TlPF6 (R-3) by ML-HSE => ε∞ 2.3
MgRuP (P-62m, #189) by ML-r²SCAN => ħω_p 3.1 eV